Estimates, from a fitted model

# ML-estimated band gap [electronvolts]; ML-estimated Debye temperature θ_D [kelvins]; ML-estimated formation energy [eV atom⁻¹]
As₂CaO₇Zn: 4.71 410 -1.99
Cs2Sn0.88In0.12I5.93: 1.21 98 -1.07
KZn4Ga5Se12: 2.39 230 -0.86
Au₂Se₀.₈O₂.₂: 1.98 160 -0.25
NaAs0.03Sb0.97F4: 5.29 240 -2.60
K₄Se₁₄Zr₃: 1.88 190 -1.15
Tl₂HgSiTe₃.₉₅Se₀.₀₅ (space group I4̄2m): 0.73 120 -0.25
AgPr2RbTe4: 1.25 170 -1.36
V0.9Nb0.1AuS2: 0.73 250 -0.74
Ag₂CdSnTe₄: 0.70 160 -0.23
FeAsS₀.₈O₀.₂: 0.22 560 -0.52
Na₆Zn₀.₈Cd₀.₂Se₄: 2.83 240 -1.17
Tl2Te0.95Se0.05I6 (space group P21/c): 1.43 100 -0.35
Hf1.19Ti0.81O4: 3.57 510 -3.57
Dy₃GeRbS₇: 2.73 260 -1.81
Te₀.₉₉Ir₀.₀₁SeO₄: 3.40 240 -0.96